Rough figures, taken from calculations and perturbed at random.

We consider Mg in place of Al or In at the interface of In0.5Al0.5As on InP(001) (1.43×10¹⁴ per cm²), for which the approximate hybrid DFT (HSE06) segregation energy (from the interior of InP) is -0.1 eV.
The approximate hybrid DFT (HSE06) value of the binding energy (positive if they attract) (between neutral defects) for Ba_{Hf}-Ta_{Hf} in m-HfO2 (remark: the host may rearrange around Ba_Hf(0)) is 2.97 eV.
As for the Al0.875In0.125P/GaP heterojunction, coherently strained to (001)-oriented GaAs0.3125P0.6875, the hole barrier from the first layer into the second with approximate HSE06+SOC comes out at -0.59 eV.
Checked the approximate DFT (r2SCAN) top of the highest hop in which the guest moves for Mg migration by the vacancy mechanism in ZnO (P63mc, wurtzite, on Zn's site, paired with a vacancy of Zn, charge -2) and got about 0.9 eV.
[approximate DFT (r2SCAN)] The lowest energy found relative to the nearest pair (charge +2, 5.68 Å apart) for Bi_{Ge}-P_{Ge} in Ge is about -0.17 eV.
If you need the upper bound on the migration barrier (within the (1 0 0) plane) for Ge migration by the vacancy mechanism in Al2O3 (C2/m, θ-phase, on Al's site, paired with a vacancy of Al, charge -2), approximate DFT (r2SCAN) gives 3.4 eV.
Applied to Si_{Ga}-v_{Ga} in GaP (remark: Si_Ga–v_Ga can rearrange into a lower defect; v_Ga can rearrange into a lower defect), approximate hybrid DFT (HSE06) gives the binding energy (positive if they attract) (between neutral defects) as about 1.9 eV.
For the Se–vacancy pair moving on the Si sublattice in 3C-CSi (F-43m, charge state 0, unpaired electrons: 2) (remark: In r2SCAN the search met a form with two or more host atoms on other elements' sites, 1.6 eV under the path's top), the approximate hybrid DFT (HSE06) top of the highest hop in which the guest moves is 1.30 eV.
The approximate DFT (r2SCAN) prediction for the migration barrier (within the (0 0 1) plane) of the F–vacancy pair moving on the O sublattice in wurtzite BeO (P63mc, charge state +3) (remark: The guest and the vacancy have formal charges of one sign, so they may repel, and be kept together only by the definition) is 2.62 eV.
Note that the approximate HSE06+SOC hole barrier from the first layer into the second for the Al0.75In0.25N/AlN heterojunction, coherently strained to (0001)-oriented GaN (remark: this method failed a lab check: barrier for holes) is about 0.2 eV.
Question: For Al_{Si}-F_{i} in quartz (O2Si) (P3221) (remark: Al_Si–F_i(0) can rearrange into a lower defect; Al_Si–F_i can rearrange into a lower defect), what is the transition level above valence band (0/-1) in approximate DFT (r2SCAN)? Answer: 0.94 eV.
We consider the As-for-Ge substitution on the amorphous side of the Ti0.33(Si,Ge)0.67/Si0.5Ge0.5 junction (sample 4, site 5, local environment: 3 Ti, 2 Ge, 1 Si), for which the approximate HSE06+SOC shift of the electron barrier is about -0.21 eV.
For tellurium occupying Ge or Si lattice sites at the interface of Si0.5Ge0.5 on (110)-oriented silicon (sheet concentration of 1.19×10¹⁴ atoms/cm²) (remark: the alloy is an ordered stand-in), approximate DFT (r2SCAN) gives the segregation energy (from the interior of Si) as -0.06 eV.
Checked the approximate HSE06+SOC electron barrier from the first layer into the second for the Ga0.8125Al0.1875As/Al0.875Ga0.125As0.8125Sb0.1875 heterojunction, coherently strained to (001)-oriented GaAs and got -0.02 eV.
